Output of a DFT surrogate for known or invented materials (not first-principles results)

1. Ce2O(PO4)2 [Cmce]: ML-r2SCAN, quasi-harmonic to first order r2SCAN-calculated average linear thermal expansivity at T = 300 K 2.6 ppm/°C
2. ZrMnSn [P4/nmm]: ML-r2SCAN, quasi-harmonic to first order r2SCAN-calculated average linear thermal expansivity at T = 300 K 10.7 ppm/°C
3. Fe₆Pt₃C [R3̄m]: ML-r2SCAN, quasi-harmonic to first order r2SCAN-calculated average linear thermal expansivity at T = 300 K 10.7 ppm/°C
4. Ca2LaRh [Pnma]: ML-r2SCAN, quasi-harmonic to first order r2SCAN-calculated average linear thermal expansivity at T = 300 K 14.0 ppm/°C
5. Mg₂ZnSeS₂ [Cmc2₁]: ML-r2SCAN+rVV10, quasi-harmonic to first order r2SCAN-calculated average linear thermal expansivity at T = 300 K 5.6 ppm/°C
6. CuSi₂O₅ [C2/m]: ML-DFT (r2SCAN) average linear thermal expansion coefficient at 300 K 8.4 ppm/°C
7. InAgTeSe [I4̄2d]: ML-r2SCAN, quasi-harmonic to first order r2SCAN-calculated average linear thermal expansivity at T = 300 K 5.1 ppm/°C
8. C₉H₁₇B₁₀NO [P1̄]: ML-DFT (r2SCAN) average linear thermal expansion coefficient at 300 K 23.0 ppm/°C
9. triiron boride (Fe₃B) [Fm3̄m]: ML-DFT (r2SCAN) average linear thermal expansion coefficient at 300 K 10.8 ppm/°C
10. TiV₃Si₇N₁₁ [Fm3̄m]: ML-DFT (r2SCAN) average linear thermal expansion coefficient at 300 K 5.5 ppm/°C
11. Mg₆CoO₇ [R3̄]: ML-r2SCAN, quasi-harmonic to first order r2SCAN-calculated average linear thermal expansivity at T = 300 K 10.6 ppm/°C
12. BeMn₄S₅ [I4/mmm]: ML-r2SCAN, quasi-harmonic to first order r2SCAN-calculated average linear thermal expansivity at T = 300 K 14.8 ppm/°C
13. GaAl₂P₃ [Cmc2₁]: ML-DFT (r2SCAN) average linear thermal expansion coefficient at 300 K 4.2 ppm/°C
14. Y₅In₂Si₂ [Cmce]: ML-r2SCAN, quasi-harmonic to first order r2SCAN-calculated average linear thermal expansivity at T = 300 K 11.3 ppm/°C
15. LiGaGe₂Te₆ [P3̄1c]: ML-r2SCAN+rVV10, quasi-harmonic to first order r2SCAN-calculated average linear thermal expansivity at T = 300 K 18.9 ppm/°C
16. Si₁₅Ir [Pm3̄m]: ML-DFT (r2SCAN) average linear thermal expansion coefficient at 300 K 4.3 ppm/°C
17. Mg₂ZrCu₃ [R3̄m]: ML-r2SCAN, quasi-harmonic to first order r2SCAN-calculated average linear thermal expansivity at T = 300 K 13.8 ppm/°C
18. Rb₉Pa₃RuSO₁₆ [Cmcm]: ML-DFT (r2SCAN) average linear thermal expansion coefficient at 300 K 15.5 ppm/°C
19. Ti2Ge [P63/mmc]: ML-r2SCAN+rVV10, quasi-harmonic to first order r2SCAN-calculated average linear thermal expansivity at T = 300 K 8.9 ppm/°C
20. PbN₂S₂ [P2₁2₁2₁]: ML-r2SCAN, quasi-harmonic to first order r2SCAN-calculated average linear thermal expansivity at T = 300 K 27.9 ppm/°C
21. Sr4Nb4Os2N2O11 [Fm-3m]: ML-r2SCAN, quasi-harmonic to first order r2SCAN-calculated average linear thermal expansivity at T = 300 K 7.0 ppm/°C
22. WCrSi₄ [P6₄22]: ML-r2SCAN, quasi-harmonic to first order r2SCAN-calculated average linear thermal expansivity at T = 300 K 7.5 ppm/°C
23. HfMg₁₂Sn₃Rh₁₆ [P4/mmm]: ML-r2SCAN, quasi-harmonic to first order r2SCAN-calculated average linear thermal expansivity at T = 300 K 10.6 ppm/°C
24. GdCoB₄ [Pbam]: ML-r2SCAN, quasi-harmonic to first order r2SCAN-calculated average linear thermal expansivity at T = 300 K 6.8 ppm/°C
25. Pu₇NpMnAl₈Co₇ [P6̄2m]: ML-DFT (r2SCAN) average linear thermal expansion coefficient at 300 K 12.8 ppm/°C
26. SrGeTe₂ [Pm]: ML-r2SCAN+rVV10, quasi-harmonic to first order r2SCAN-calculated average linear thermal expansivity at T = 300 K 12.6 ppm/°C
27. SrPbS₄ [P4/nbm]: ML-DFT (r2SCAN) average linear thermal expansion coefficient at 300 K 16.9 ppm/°C
28. CaMn₂P₂ [I4/mmm]: ML-DFT (r2SCAN) average linear thermal expansion coefficient at 300 K 15.5 ppm/°C
29. Sr₇Nb₈ZnO₂₈ [P1]: ML-r2SCAN, quasi-harmonic to first order r2SCAN-calculated average linear thermal expansivity at T = 300 K 9.5 ppm/°C
30. MgZr₁₀Cr₂Sb₂C₉ [I4/mmm]: ML-DFT (r2SCAN) average linear thermal expansion coefficient at 300 K 7.0 ppm/°C
31. Ac2Gd4Si6O21 [P-1]: ML-r2SCAN+rVV10, quasi-harmonic to first order r2SCAN-calculated average linear thermal expansivity at T = 300 K 6.4 ppm/°C
32. FeGeP₆ [C2/m]: ML-r2SCAN+rVV10 average linear thermal expansion coefficient at 300 K 6.5 ppm/°C